Estimates for ideal, clean interfaces

estimated r2SCAN+rVV10 gives the Al(111)/Si2CN4(100) interface (remark: this method failed a lab check: work of separation) a W_sep of 1.33 J/m2.
estimated r2SCAN+rVV10 predicts that the Fe3C(110)/CaMg2Sb2(0001) interface (remark: this method failed a lab check: work of separation) has a W_sep of 1.64 J/m2.
estimated r2SCAN+rVV10 predicts that the Sm2O2S(0001)/SbI3(0001) interface has a W_sep of 0.34 J/m2.
estimated r2SCAN+rVV10 gives the Mg(10-11)/Sr(0001) interface a W_sep of 1.12 J/m2.
estimated r2SCAN+rVV10 predicts that the Pd(100)/RbErS2(10-11) interface (remark: this method failed a lab check: work of separation) has a W_sep of 1.32 J/m2.
estimated r2SCAN+rVV10 gives the BaMoO3(110)/CuAlSe2(101) interface (remark: this method failed a lab check: work of separation) a W_sep of 0.86 J/m2.
estimated r2SCAN+rVV10 predicts that the TiO(001)/ZnO(11-20) interface (remark: this method failed a lab check: work of separation) has a W_sep of 2.37 J/m2.
estimated r2SCAN+rVV10 gives the Ba2Nb5O9(001)/Ge4As2Te7(0001) interface (remark: this method failed a lab check: work of separation) a W_sep of 0.92 J/m2.
estimated r2SCAN+rVV10 predicts that the SiGe(110)/Pb2OClF(010) interface has a W_sep of 0.74 J/m2.
estimated r2SCAN+rVV10 predicts that the SrSe(100)/Ca2AsI(0001) interface has a W_sep of 0.2 J/m2.
estimated r2SCAN+rVV10 gives the MgIn2S4(100)/Ba3SiO5(110) interface a W_sep of 1.14 J/m2.
estimated r2SCAN+rVV10 predicts that the PtIn2(111)/RbLuS2(10-14) interface (remark: this method failed a lab check: work of separation) has a W_sep of 0.61 J/m2.
estimated r2SCAN+rVV10 predicts that the ZrPtGe(101)/Cu3Ge(001) interface has a W_sep of 2.54 J/m2.
estimated r2SCAN+rVV10 predicts that the Cu3Al(100)/ZrTe2(0001) interface has a W_sep of 0.86 J/m2.
estimated r2SCAN+rVV10 gives the Pt(110)/cubic C(110) interface (remark: this method failed a lab check: work of separation) a W_sep of 4.45 J/m2.
estimated r2SCAN+rVV10 gives the RuB2(100)/SrSi6N8(110) interface (remark: this method failed a lab check: work of separation) a W_sep of 2.75 J/m2.